Task: estimate the ML-r2SCAN+rVV10 result for amorphous Si85B8Y7 oxynitride with 10% N (remark: a learned potential made the glass).
Answer: formation energy -2.76 eV/atom

Task: estimate the ML-r2SCAN+rVV10 with HSE06 band edges result for a titanium-on-tin substitution (Ti_Sn) in wurtz-kesterite Ag2CdSnS4 (Δμ at the growth limit of lowest defect ΔHf) (remark: further charges may be stable).
Answer: formation energy with Fermi level in mid gap 0.33 eV

Q: What does ML-r2SCAN give for a (10-1)-oriented surface of K2BeO2 (C2/m, No. 12)?
A: The ionization potential is 2.95 eV.

Q: What does ML-r2SCAN on a learned potential's paths give for lanthanum vacancy diffusion in La6Co2C (C2/m, No. 12) (path: the easiest)?
A: The migration barrier is 0.53 eV.

Task: estimate the ML-r2SCAN result for Sc2NbC (C2/m).
Answer: shear modulus 46.6 GPa

Task: estimate the ML-HSE06 result for Sr2Lu4Pa2O13 (Pbam).
Answer: predicted band gap 4.71 eV

Q: What does ML-r2SCAN give for In at infinite dilution in ω-Ti?
A: The heat of solution from its element is -0.57 eV.

Q: What does ML-r2SCAN give for amorphous iron-tungsten-germanium (45 at.% Fe, 40 at.% W and 15 at.% Ge) (remark: a learned potential made the glass; the modulus is about 15% above a fully relaxed glass's)?
A: The Young's modulus is 162 GPa.

Q: What does ML-HSEsol give for Ra2PoF2 (C2/m)?
A: The static dielectric constant is 11.6.

Q: What does an ML model of the study of adsorption in HSE06+D4 (starting from r2SCAN's structures) give for a (112)-oriented surface of La3Zr2AgPtC (I-4, No. 82)?
A: The adsorption energy of N by HSE06+D4 is -2.87 eV.

Q: What does ML-r2SCAN+rVV10 with HSE06 band edges give for Fm-3m CeO2(111) on P4/nmm BiOI(001)?
A: The valence offset (film less substrate) is -0.03 eV.

Task: estimate the ML-r2SCAN result for Co2Ni3Ir (Cmmm).
Answer: shear modulus 102 GPa

Task: estimate the ML-r2SCAN result for a (100)-oriented surface of LiCa4Ga9Au3 (Pnma, No. 62).
Answer: surface energy 0.95 J/m2

Task: estimate the ML-r2SCAN result for amorphous Al45Si32B15Sb8 oxide (remark: a learned potential made the glass).
Answer: static dielectric constant 6.09

Task: estimate the ML-HSE06 result for Rb3AlGa2Hg3Se9 (P21/c, No. 14).
Answer: predicted band gap 2.36 eV

Q: What does ML-r2SCAN+U give for SrCd(SO4)2 (P-3, No. 147) (at 300 kelvin)?
A: The isotopically pure lattice thermal conductivity is 1.03 W/(m K).

Task: estimate the ML-r2SCAN+rVV10 result for SrMgGeSe4 (Ama2).
Answer: electron effective mass 0.52 m_e

Task: estimate the ML-r2SCAN+rVV10 result for a (010)-oriented surface of Cs6K3TlBi6Sb2 (P1, No. 1).
Answer: ionization potential 2.50 eV

Q: What does ML-r2SCAN give for Pt4CuB2 (C222, No. 21)?
A: The shear modulus is 59 GPa.

Q: What does ML-r2SCAN give for NaTi3C2S2 (R-3m, No. 166)?
A: The resistivity at 300 K is 50 μΩ cm.

Q: What does ML-r2SCAN+rVV10 give for the ruthenium diboride-structured RuB2(210)/Sb(0001) interface (remark: this method failed a lab check)?
A: The work of separation is 1.24 J/m².

Task: estimate the ML-r2SCAN with HSE06 band edges result for Pd2Si on GaN(000-1) (remark: this method failed a lab check).
Answer: electron barrier 1.84 eV

Q: What does ML-r2SCAN give for amorphous Ti59Zr41 (remark: a learned potential made the glass; the modulus is about 15% above a fully relaxed glass's)?
A: The Young's modulus is 73 GPa.

Task: estimate the ML-r2SCAN+rVV10 with HSE06 band edges result for a chlorine-on-selenium substitution (Cl_Se) in Ba2SeS (R-3m, No. 166) (remark: further charges may be stable).
Answer: transition level above valence band (+1/0) 2.88 eV